Estimates for ideal, clean interfaces

Compound & Method & Remark & Work of separation [J/m²] \\
\hline
Nb3Sn (110) [Pm-3n] deposited on GaF3 (01-12) [R-3c] & ML-predicted r2SCAN+rVV10 & this method failed a lab check: work of separation & 1.91 \\
MoC (10-10) [P-6m2] deposited on Bi3Se4 (0001) [R-3m] & ML-predicted r2SCAN+rVV10 & - & 0.92 \\
Hf5Al3N (10-10) [P6_3/mcm] deposited on NaInSe2 (10-14) [R-3m] & ML-predicted r2SCAN+rVV10 & this method failed a lab check: work of separation & 1.69 \\
Mo2N (100) [I4_1/amd] deposited on Ti3O (0001) [P-31c] & ML-predicted r2SCAN+rVV10 & - & 4.83 \\
P6222 TaGe2(10-10) on Pm-3m NdCd(100) & ML-predicted r2SCAN+rVV10 & - & 2.96 \\
Os (0001) [P6_3/mmc] deposited on Cr3C (001) [Pnma] & ML-predicted r2SCAN+rVV10 & - & 6.54 \\
PbTiO3 (100) [Pm-3m] deposited on CdCN2 (01-12) [R-3m] & ML-predicted r2SCAN+rVV10 & - & 0.87 \\
CuAu (101) bonded to Sn-terminated CaSnO3 (010) (orthorhombic perovskite structure) & ML-predicted r2SCAN+rVV10 & this method failed a lab check: a work of adhesion's change between two substrates & 1.41 \\
SrMg (110) [Pm-3m] deposited on MoP2 (010) [Cmc2_1] & ML-predicted r2SCAN+rVV10 & - & 1.98 \\
Pm-3n Mo3Ga(110) on Pnma LaYO3(100) & ML-predicted r2SCAN+rVV10 & this method failed a lab check: work of separation & 2.09 \\
RbHoO2 (10-11) [R-3m] deposited on BeTe (110) [F-43m] & ML-predicted r2SCAN+rVV10 & - & 0.67 \\
Pm-3m HoHg(110) on P63/mmc Ti2GaN(0001) & ML-predicted r2SCAN+rVV10 & - & 3.14 \\
Fe(110) on Si2N2O(010) (sinoite structure) & ML-predicted r2SCAN+rVV10 & this method failed its lab check & 2.69 \\
Pa-3 ZnSe2(100) on I41/a CaMoO4(101) & ML-predicted r2SCAN+rVV10 & - & 0.32 \\
Nb3B4 (001) [Immm] deposited on NiSb2 (101) [Pnnm] & ML-predicted r2SCAN+rVV10 & - & 2.85 \\
W2C (010) [Pbcn] deposited on W (110) [Im-3m] & ML-predicted r2SCAN+rVV10 & - & 5.76 \\